Machine-learning estimates, not calculations

The Co-Sr pair (Co_i–Sr_Hf) in monoclinic hafnium dioxide (P2_1/c) was studied in surrogate HSE06 hybrid DFT, where its pair binding energy ((Sr_Hf-Co_i)^{•} from Sr_Hf′′ + Co_i^{•••}, positive means attraction) equals 1.96 eV.
Within surrogate HSE06 hybrid DFT, the Cu-C pair (Cu_i–C_i) in 4H-silicon carbide is found to have a pair binding energy (neutral defects, positive means attraction) of 2.09 eV.